At the ML-r²SCAN+rVV10 level, Rh$_2$PdBi$_2$In$_3$Sc (space group Cmmm, No. 65) shows a ΔH$_f$ of -0.5 eV per atom. According to ML-r²SCAN+rVV10 with HSE06 band edges, Al(001) bonded to rock salt-type NaCl(001) has an electron injection barrier of 3.3 eV. According to ML-r2SCAN, amorphous SiO2/HfO2 with an oxide layer of 75% Ta and 25% Pb (remark: a learned potential made the glass; this method failed a lab check; the HfO2 is largely crystalline) has a gate threshold voltage shift of -0.38 V. According to ML-r²SCAN+rVV10, C$_{12}$H$_{16}$OS$_2$ (space group P$\bar{1}$, No. 2) has an electron effective mass of 5 m0. According to ML-DD-RSH-CAM, a Be$_\text{Te}$ center in Al$_4$BeMgTe$_8$ (space group Pmn2$_1$, No. 31) (remark: further charges may be stable) has a (+/0) defect level above the top of the valence band of 1.2 eV. According to ML-r²SCAN+rVV10, BaCsAsS$_4$ (space group Pnma, No. 62) has a bulk modulus K of 23 GPa. At the ML-r²SCAN+rVV10 level, SnCdSrSe$_4$ (space group Ama2, No. 40) shows a bulk modulus K of 34 GPa. At the ML-r²SCAN and r²SCAN+rVV10 level, MoCl$_6$ (space group P$\bar{3}$m1, No. 164) shows an ε$_{inf}$ of 5.6. According to ML-r²SCAN+rVV10 with HSE06 band edges, the Ni(111)/ML ZrSe$_2$ junction (remark: this method failed a lab check) has an electron injection barrier of 0.3 eV. At the ML-HSE06+D3 level, TaCu$_3$Te$_3$Se (space group Pna2$_1$, No. 33) shows an estimated E$_{gap}$ of 1.7 eV. According to ML-r²SCAN+D3, amorphous Si$_{22}$As$_{18}$Te$_{60}$ (at.%) (remark: a learned potential made the glass) has an estimated bandgap energy with band tails omitted of 1.2 eV. According to ML-PBEsol+U, Ta4NbTl4P7O32 (space group C2/c) (remark: without LO-TO splitting) has a highest phonon wavenumber at q = 0 (without LO–TO splitting) of 1220 cm-1. According to ML-r2SCAN, MoNi on a ZrO$_2$ substrate (remark: a learned potential made the glass) has a rigid work of separation of 2.5 J/m2. At the ML-r²SCAN+rVV10 level, P63cm GdInO3(11-20) on Cmc21 BaMgF4(010) (remark: this method failed a lab check) shows a work of separation of 0.8 J/m2. According to ML-r²SCAN+rVV10, amorphous Al$_2$O$_3$–TiO$_2$ (68.1 mol% Al$_2$O$_3$, 31.9 mol% TiO$_2$) (remark: a learned potential made the glass) has a ΔE$_f$ of -3.2 eV per atom. At the ML-DD-RSH-CAM level, a V$_\text{O}$ center in TaLaO$_4$ (space group C2/c, No. 15) (remark: further charges may be stable) shows a (0/−) defect level above the top of the valence band of 6.0 eV. At the ML-r²SCAN+rVV10 level, La and Ga on each other's sites in LaGaN (space group Cmcm) (charge: 0) shows a total energy change on exchanging the positions of two nearby atoms of 4.0 eV. According to ML-r2SCAN, CuHfY$_6$Si$_4$ (space group C2/m, No. 12) has a G-modulus of 48 GPa. According to ML-HSE06 + spin-orbit coupling, the Ga$_{0.375}$In$_{0.625}$P/Ge$_{0.875}$Si$_{0.125}$ heterojunction (substrate: GaAs(110)) (remark: this method failed a lab check) has a valence band lineup (In$_{0.625}$Ga$_{0.375}$P measured from Si$_{0.125}$Ge$_{0.875}$) of -0.9 eV. At the ML-HSE06 level, Mg11Cu2Sb8 (space group P-1) shows an estimated E$_{gap}$ of 0.7 eV. At the ML-r²SCAN and r²SCAN+rVV10 level, Zn$_2$TeS (space group P3m1, No. 156) shows an ε$_{inf}$ of 6.7. At the ML-r²SCAN+rVV10 level, Pt$_2$In$_6$Te$_3$Se (space group C2/m, No. 12) shows a plasma frequency of 3.1 eV. At the ML-r2SCAN level, Ta$_3$Sc$_6$Sb$_2$Te$_5$S$_9$ (space group I$\bar{4}$3m, No. 217) (temperature: 300 K) shows an isotope-pure lattice thermal conductivity (LTC) of 2.5 W/(m·K). According to ML-r²SCAN with HSE06 band edges, a H$_\text{i}$ center in NbCrMnO$_6$ (space group P4$_2$nm, No. 102) (remark: further charges may be stable) has a (+/0) defect level above the top of the valence band of 2.1 eV. According to ML-r²SCAN, quasi-harmonic to first order, Nb$_{14}$CrO$_{15}$ (space group Pmmm, No. 47) has a mean linear thermal expansion coefficient at 300 K from r2SCAN of 6 ×10⁻⁶ K⁻¹. According to ML-r²SCAN+rVV10 with HSE06 band edges, R-3m Bi2Te2Se(0001) on Fm-3m GeTe(111) has a valence band lineup (Bi$_2$Te$_2$Se measured from GeTe) of -1.1 eV. According to ML-r2SCAN, Ir$_6$Ni$_3$Co$_{11}$Al$_2$ (space group P4$_2$/mcm, No. 132) has a ΔH$_f$ of -0.1 eV per atom. According to ML-r²SCAN+rVV10 with HSE06 band edges, SrF$_2$(110) on CuSbS$_2$(001) has a valence band lineup (SrF$_2$ measured from CuSbS$_2$) of -3.8 eV. At the ML-r2SCAN level, Zr2Mn2Sn (space group Cmmm) shows a plasma frequency of 3.1 eV. At the ML-r²SCAN+rVV10 with HSE06 band edges level, a Mg$_\text{Cs}$ center in MgCs$_2$SiTe$_4$ (space group I$\bar{4}$2m, No. 121) (growth conditions most conducive to defect formation) (remark: further charges may be stable) shows a formation energy with the Fermi level at midgap of 1.6 eV. According to ML-r2SCAN, TaV2Ge6 (space group C222) has an α$_V$/3 at 300 K of 11 ×10⁻⁶ K⁻¹. According to ML-r²SCAN+rVV10 with HSE06 band edges, Pa-3 CuS2(100) on P63mc ZnO(11-20) (remark: this method failed a lab check) has an electron injection barrier of 1.0 eV.